Formula & Space group & Method & Distance to the next valence band [eV] \\
\hline
hexagonal ordered W0.25Mo0.75Se0.5S1.5 & P-6m2 & ML-r2SCAN+rVV10 & 0.06 \\
monoclinic tantalum(V) chloride (TaCl5) & C2/m & ML-r2SCAN+rVV10 & 0.00 \\